# Properties predicted by machine learning for real and hypothetical materials (not calculations)

ML-r2SCAN+rVV10 predicts that P2O5 in Fdd2 has a Poisson's ratio ν of 0.23.

ML-r²SCAN gives BeGd2B2O7 in P-6 a Poisson's ratio ν of 0.30.

ML-r²SCAN gives Cu6Pd2Rh in P-1 a Poisson's ratio ν of 0.36.

ML-r²SCAN predicts that InGa3(BO3)4 in R32 has a Poisson's ratio ν of 0.32.

ML-r2SCAN+rVV10 gives TlLiIPO3 in C2 a Poisson's ratio ν of 0.29.

ML-r²SCAN predicts that ZnMnIrSi in P4mm has a Poisson's ratio ν of 0.29.

ML-r²SCAN gives TaTiB3 in Cmcm a Poisson's ratio ν of 0.16.

ML-r2SCAN+U predicts that W2In2O7 in P21/c has a Poisson's ratio ν of 0.24.

ML-r²SCAN predicts that Ir2RuY3 in P-3m1 has a Poisson's ratio ν of 0.31.

ML-r²SCAN predicts that MgAg4Ge2Pt in R-3m has a Poisson's ratio ν of 0.41.

ML-r²SCAN predicts that Na8TiO6 in I-4 has a Poisson's ratio ν of 0.28.

ML-r²SCAN gives Ga2LuSi2 in I4/mmm a Poisson's ratio ν of 0.37.

ML-r²SCAN predicts that CrSbSn in P21/c has a Poisson's ratio ν of 0.24.

ML-r²SCAN gives BeSm3SbS7 in P63 a Poisson's ratio ν of 0.27.

ML-r²SCAN predicts that VRb2O3 in Fddd has a Poisson's ratio ν of 0.31.

ML-r²SCAN predicts that Rh3Ni2Cr3 in Immm has a Poisson's ratio ν of 0.26.

ML-r2SCAN+rVV10 gives NbTe4 (niobium tetratelluride) in P4/mcc a Poisson's ratio ν of 0.23.

ML-r²SCAN predicts that GaSr3P3 in Pnma has a Poisson's ratio ν of 0.24.

ML-r²SCAN gives Co2TaB2N in I4/mmm a Poisson's ratio ν of 0.28.

ML-r²SCAN predicts that TiSnTe2 in P63/mmc has a Poisson's ratio ν of 0.30.

ML-r²SCAN gives SrSiF6 in R-3 a Poisson's ratio ν of 0.19.

ML-r²SCAN gives SePd5Al4 in P4/mmm a Poisson's ratio ν of 0.37.

ML-r2SCAN+rVV10 predicts that C4H4ILiO5 in P21/c has a Poisson's ratio ν of 0.30.

ML-r²SCAN predicts that Re6YCl12 in R-3 has a Poisson's ratio ν of 0.28.